Estimates for ideal, clean interfaces

Compound, Theory, Remark, Work of separation [J/m²]
P63/mmc Ti3Al (10-10) on an I-42m Cu2HgSiTe4 (110) substrate, surrogate r²SCAN+rVV10, this method failed a lab check: work of separation, 2.92
Pm-3m Fe4N (111) on a P63/mmc Ti2AlC (0001) substrate, surrogate r²SCAN+rVV10, -, 5.25
Rh (111)/Sn-ended orthorhombic perovskite-structured SrSnO3 (010), surrogate r²SCAN+rVV10, this method failed a lab check: a work of adhesion's change between two substrates, 2.18
Fm-3m ThSe (100) on a C2/m TaAs2 (20-1) substrate, surrogate r²SCAN+rVV10, -, 2.01
Pm-3m HoRh(111) on Pm-3m SrTl(111), surrogate r²SCAN+rVV10, -, 2.27
Pnma SrY2O4 (100) on a P63mc CdS (10-10) substrate, surrogate r²SCAN+rVV10, -, 0.65
Pm-3n Mo3Si (100) on an I4/mcm BaTe2 (112) substrate, surrogate r²SCAN+rVV10, this method failed a lab check: work of separation, 1.96
P6/mmm AlB2(0001) on P63/mmc MoSe2(0001), surrogate r²SCAN+rVV10, this method failed a lab check: work of separation, 0.38
R-3m Sb (0001) on a P6/mmm HfB2 (10-11) substrate, surrogate r²SCAN+rVV10, -, 1.16
Fm-3m ThGe(100) on Fd-3m LaRh2(100), surrogate r²SCAN+rVV10, -, 2.75
Fd-3m MgCu2 (110) on a Cmcm ZrTe5 (010) substrate, surrogate r²SCAN+rVV10, -, 1.25
R-3m PtTe (0001) on a Fm-3m Ir (110) substrate, surrogate r²SCAN+rVV10, -, 2.38
Cmcm TaB(111) on F-43m ZnS(110), surrogate r²SCAN+rVV10, this method failed a lab check: work of separation, 1.69
Pm-3m SrTiO3(100) on P4/nmm BaHCl(001), surrogate r²SCAN+rVV10, -, 0.44
Pm-3m NbIr3(111) on Pm-3m TmAu(111), surrogate r²SCAN+rVV10, -, 3.57
P63/mmc CuS (0001) on a Pnma Ni2Ge (100) substrate, surrogate r²SCAN+rVV10, -, 1.81
P4/mmm FeNi (100) on a Pnma GdAlO3 (100) substrate, surrogate r²SCAN+rVV10, this method failed a lab check: work of separation, 1.99
Fd-3m LaRu2 (100) on a P-43m Cu3NbS4 (100) substrate, surrogate r²SCAN+rVV10, this method failed a lab check: work of separation, 2.34
R-3m MgCN2 (01-12) on an I4/mmm SrO2 (001) substrate, surrogate r²SCAN+rVV10, -, 0.4
R-3m Bi (0001) on a Pm-3m KMnF3 (111) substrate, surrogate r²SCAN+rVV10, this method failed a lab check: work of separation, 0.39
Pnma HfSi (001) on a Fd-3m Si (111) substrate, surrogate r²SCAN+rVV10, this method failed a lab check: work of separation, 3.04
P63mc KSnAs (10-10) on a P-3m1 CaMg2As2 (10-11) substrate, surrogate r²SCAN+rVV10, -, 0.73
P21/c Pd7Se2 (001) on a R-3m NaHoS2 (10-14) substrate, surrogate r²SCAN+rVV10, this method failed a lab check: work of separation, 1.18
R-3m LiRhO2 (10-14) on a Fm-3m SrF2 (111) substrate, surrogate r²SCAN+rVV10, -, 0.59
P4/mbm Mo3B2 (110) on a P4/nmm ThOTe (001) substrate, surrogate r²SCAN+rVV10, this method failed a lab check: work of separation, 1.43
Fd-3m Si (111) on a Fdd2 Au2O3 (100) substrate, surrogate r²SCAN+rVV10, -, 4.71
I41/amd Sn (100) on a P-62m Pd2Si (10-10) substrate, surrogate r²SCAN+rVV10, -, 2.03
Pm-3m YPt3(100) on P-3m1 La2O3(0001), surrogate r²SCAN+rVV10, this method failed a lab check: work of separation, 1.33
P-6m2 NbN (10-10) on a P63/m PrBr3 (10-11) substrate, surrogate r²SCAN+rVV10, this method failed a lab check: work of separation, 0.28
I-42d CuInSe2 (103) on a R-3 CaSnF6 (01-12) substrate, surrogate r²SCAN+rVV10, -, 0.44
I4/mcm Hf2Ge(211) on Im-3m Li(110), surrogate r²SCAN+rVV10, -, 1.86
Pm-3m BaSnO3 (110) on a F-43m BAs (110) substrate, surrogate r²SCAN+rVV10, -, 2.2